Machine-learning estimates, not calculations

monoclinic HfO<sub>2</sub> (No. 14), S<sub>O</sub>–P<sub>Hf</sub> pair
functional: estimated hybrid DFT (HSE06)
binding energy (positive if they attract) (P_Hf(-1) + S_O(0) → P_Hf–S_O(-1)): 1.41 eV